Surrogate-model predictions

Compound  Theory  Remark  Interfacial work of separation [J m⁻²]
tetragonal Si3Ge(112) [diamond structure (110)] covered by C15 YPt2(110)  ML-estimated r²SCAN+rVV10  this method failed a lab check: work of separation  2.82